# A fitted model's guesses

When the (01-12) surface of Fe2O3 (R-3c) (from the bulk band edges) is calculated with ML-DFT-r2SCAN, the ionization potential is 6.13 eV.
When KNa2O3H3(100) (P21/m) (from the bulk band edges) is calculated with ML-r2SCAN+rVV10, the ionization potential is 4.27 eV.
We ran ML-DFT-HSE06 on VTiInF6(110) (C2/c) (from the bulk band edges) and found that its ionization potential is 4.96 eV.
When the (101) surface of Ca2GeO4 (I4/mmm) (from the bulk band edges) is calculated with ML-DFT-HSE06, the ionization potential is 5.79 eV.